## a-Sb23Te5Se62S10
ML-r²SCAN+rVV10 results
remark: a learned potential made the glass
gravimetric density: 4.77 g/cc

## Al0.6875Ga0.3125As0.5P0.5/gallium arsenide heterojunction on a (001) GaAs0.875Sb0.125 substrate
ML-HSE06 with spin–orbit coupling results
remark: this method failed a lab check
valence band offset E_v(Al0.6875Ga0.3125As0.5P0.5) − E_v(GaAs): -0.53 eV

## Hf3Si2 contact to 3C-SiC (110)
ML-r²SCAN results
specific interface energy γ_i: 2.12 J/m^2

## a-Al60B40 (at.%)
ML-r²SCAN results
remark: a learned potential made the glass; the modulus is about 15% above a fully relaxed glass's
tensile modulus: 131 GPa

## (20-1)-oriented SnGa2InS6 surface in C2/c
ML-r²SCAN results
work function: 5.46 eV

## amorphous Al54Si24Ta22 oxide
ML-r²SCAN+rVV10 results
remark: a learned potential made the glass
gravimetric density: 4.22 g/cc

## SnGa2In2Te4 in C2, substitutional Ir impurity at the In site (Ir(In))
an ML model of the study of a defect (r²SCAN, against HSE06's band edges) results
remark: further charges may be stable
defect formation energy at mid-gap under the most favorable growth conditions: 2.96 eV

## (0001)-oriented W3Y2Ba6O18 surface in R-3m
ML-r²SCAN results
surface formation energy: 0.65 J/m^2

## Sr5Si3 contact to Cd2SeTe (001)
ML-r²SCAN results
specific interface energy γ_i: -1.79 J/m^2

## (01-11)-oriented PtRu2 surface in P-3m1
ML-r²SCAN results
work function: 5.23 eV

## β-Ga1.25Al0.75O3/β-Al0.75In0.5Ga0.75O3 heterojunction on a (001) β-Al1.5In0.25Ga0.25O3 substrate
an ML model of a dielectric-dependent hybrid with spin–orbit coupling results
remark: this method failed a lab check
valence band offset E_v(β-Al0.75Ga1.25O3) − E_v(β-Al0.75In0.5Ga0.75O3): -0.26 eV

## largely disordered ZnZr in contact with amorphous zirconia
ML-r²SCAN results
remark: a learned potential made the glass; this method failed a lab check
effective gate work function φ_m,eff: 3.65 eV

## Ti76Al21Co3 metallic glass
ML-r²SCAN results
remark: a learned potential made the glass
gravimetric density: 4.35 g/cc

## Gd6K2N2Te7 in C2/m
ML-r²SCAN+rVV10 results
remark: without LO-TO splitting
highest-frequency Γ mode without LO–TO splitting: 556 cm-1

## CaBa4Se5 in R-3m
ML-HSE results
predicted electronic band gap: 2.69 eV

## Bi in R-3m, dilute-limit Si incorporation
ML-r²SCAN+rVV10 results
solution enthalpy referenced to the pure solute element: 1.23 eV

## PdTl2Te2 in Immm
ML-r²SCAN+rVV10 results
bulk modulus B: 32.9 GPa

## (100)-oriented LiAsO surface in Pnma
ML-r²SCAN+rVV10 results
ionization potential: 4.10 eV

## Co21Cu16Si7GeRu3 in Fm-3m
ML-r²SCAN results
rigidity modulus: 84 GPa

## PuInGdCl6 in C2
ML-r²SCAN+U+rVV10 results
m_h*: 7.8 m0

## (110)-oriented Zr7CeO16 surface in P1
ML-r²SCAN+rVV10 results
surface formation energy: 1.51 J/m^2

## MgBaTe2O7 in Ama2, substitutional N impurity at the O site (N(O)), growth conditions giving the lowest defect formation energy
ML-r²SCAN with HSE06 band edges results
remark: further charges may be stable
formation energy (E_F = E_g/2): 3.93 eV

## Al3Tb2B6 in Cmmm
ML-r²SCAN results
formation enthalpy: -0.52 eV per atom

## Ga9Al3B4C12 in R-3m, at a temperature of 300 K
ML-r²SCAN results
phonon thermal conductivity of the isotopically pure crystal: 27.8 W/(m K)